Estimates, from a fitted model

ML-estimated average atomic volume [Å³]:
Na3InO3: 14.89
Gd2Sn: 29.0
HoInPd3Zr: 18.67
CeGaBi2: 28.8
Gd6Al32S21: 20.2
YbCeBr4: 31.8
Hf2TaSn: 20.4
WN3: 12.12
BrCl3: 28.9
CsTbGeSe4: 30.9
Ga3TcS3Br25: 33.4
BiCr(SI)2: 27.5
RhF2 (P21/c, no. 14): 12.42
BaSbPt0.7Au0.3: 29.1
Rb12Be3Sb2As8: 34.1
K2CdH4: 17.86
Rb2SrHBr3Se: 32.3
VAsH5NO6: 10.06
Li3PrH8S9: 16.84
K2GePt: 29.7
Sn6SbSe8: 27.2
HgH6Au2C4N6: 13.27
K2Gd2MgSn4Cl2O12: 15.92
Si4H26Cl12O15: 13.63